Machine-learning estimates (not simulated directly):

compound; space group; system; functional; defect formation energy [eV]
cubic Ba4Ta6O19; I23; neutral missing oxygen atom, O-rich chemical potentials; ML-r2SCAN; 5.2
hexagonal VTiO4; P6_3/m; neutral missing titanium atom, Ti-rich chemical potentials; ML-r2SCAN; 8.2
orthorhombic La4CoSb2S10; Pbcm; neutral missing lanthanum atom, La-rich chemical potentials; ML-r2SCAN; 7.0
tetragonal BeCe(PaO4)2; I-4; neutral missing oxygen atom, O-rich chemical potentials; ML-HSE06; 3.5